We used a machine-learned model to estimate what the named method would give for every value below; these are not calculations or measurements. Some random noise has been added.

For the relaxed interfacial work of separation for the Al(001)/rock salt-type MgO(001) interface with O impurities at 2.5e14 cm⁻² (remark: not checked against measurements), the ML-estimated r2SCAN value is 0.5 J/m².
This section concerns the Cd_Ge substitutional defect directly beside one H atom in place of a host Si atom in SiGe, ordered as zinc blende (the real alloy is random) (remark: all defects neutral), whose pairwise binding energy in ML-estimated HSE06 is 1.7 eV.
The entry for the Re(0001)-on-rock salt-type NbN(001) interface carrying S impurities at 6.2e14 cm⁻² (remark: this method has passed no lab check, and failed one on pairs that react) records the ML-estimated r2SCAN+rVV10 relaxed separation energy per unit area as 1.0 J/m2.
Our ML-estimated r2SCAN estimate of the interface segregation energy (lowest-energy interface site minus semiconductor bulk site) for the N_Si substitutional defect sitting between the TaV2 film and the Si(110) surface (remark: an idealized interface) is -2.4 eV.
The ML-estimated r2SCAN prediction for the work of separation (relaxed, with the impurity staying on whichever surface gives the lower energy) of the Ru(0001)/V-ended VB2(0001) (aluminium diboride structure) stack with 1.3e15 S atoms per square centimetre between the layers (remark: not checked against measurements) is 1.3 J/m2.
The ML-estimated r2SCAN result for the best-site segregation energy (interface minus semiconductor interior) of the Cl_i defect at an interface site in the Hf5Si3/Ge(111) stack (remark: an idealized interface) is about -3.44 eV.
[ML-estimated HSE06] The neutral-pair binding energy for the 1NN complex of the Co interstitial with one Be atom in place of a host Ti atom in SrTiO3 is about 3.9 eV.
Next is one Fe atom in an interstitial position at the interface that Ge(001) forms with Au (remark: an idealized interface), where ML-estimated r2SCAN puts the best-site segregation energy (interface minus semiconductor interior) at -1.5 eV.
ML-estimated r2SCAN predicts the interface segregation energy for a substitutional N atom at the Y3Au2/Si(001) interface (remark: an idealized interface) to be -3.6 eV.
Applied to a single Bi atom replacing Si at the interface that Si(111) forms with WGe2 (remark: an idealized interface), ML-estimated r2SCAN gives the interfacial segregation energy as -0.8 eV.
In the ML-estimated r2SCAN description of an interstitial Ru atom located at the Si(001)/Ni3Ge boundary (remark: an idealized interface), the dopant segregation energy is -2.44 eV.
In the case of the first-neighbour pair formed by Nb on a host lattice site and the Zn-on-Si substitution in Si, the pair dissociation energy (energy needed to split the neutral pair into isolated neutral defects) from ML-estimated HSE06 is 1.6 eV.
For the segregation energy (minimum dopant energy over interface sites minus its energy within the semiconductor) for an extra Ti atom between lattice sites at the interface of HfRh3 on Si(111) (remark: an idealized interface), the ML-estimated r2SCAN value is -2.0 eV.
For the defect-pair binding energy (all species neutral, positive for attraction) for a single Pd atom replacing Cd immediately neighbouring Pt at an interstitial site in zinc-blende CdTe, the ML-estimated HSE06 value is 1.3 eV.
In the ML-estimated HSE06 description of a pair of adjacent defects in monolayer MoSe2 comprising one Cu atom in place of a host Mo atom and substitutional Ba on the Mo site, the binding energy (cost of moving the two defects far apart, all species neutral) is about 1.2 eV.
The ML-estimated HSE06 prediction for the binding energy (drop in energy from two distant neutral defects to one neutral pair) of Au at an interstitial site and Pt at an interstitial site side by side in zinc-blende CdTe is 1.1 eV.
Based on ML-estimated r2SCAN, the best-site segregation energy for the Ru interstitial at the interface that Ge(111) forms with Pt3Si (cementite type) (remark: an idealized interface) is estimated at about -2.8 eV.
